* orthorhombic Al$_6$Mo$_5$Zn (Immm, No. 71): ML-r²SCAN states at Fermi level with spin-orbit coupling 0.516 per eV per atom